Learned estimates of DFT results for known or invented materials (not calculations):

Formula & Symmetry & Functional & Remark & Result \\
\hline
In0.5625Al0.4375P/Al0.25Ga0.75As0.375P0.625 on GaP(001) & - & ML-HSE06 with spin–orbit coupling & this method failed a lab check & CBO (Al$_{0.25}$Ga$_{0.75}$As$_{0.375}$P$_{0.625}$ relative to In$_{0.5625}$Al$_{0.4375}$P) 0.29 eV \\
a-HfSiO$_4$–crystalline NiAg interface & - & ML-r2SCAN & a learned potential made the glass & work of separation with slabs frozen at the interface geometry 0.53 J/m2 \\
a-Al$_2$O$_3$–crystalline VW interface, interfacial oxygen 4.5 nm⁻² & - & ML-r2SCAN & a learned potential made the glass & work of separation with slabs frozen at the interface geometry 2.16 J/m2 \\
cesium tetrafluoroaluminate & No. 127 & ML-r2SCAN & without LO-TO splitting & ω$_{max}$(Γ) 670 cm⁻¹ \\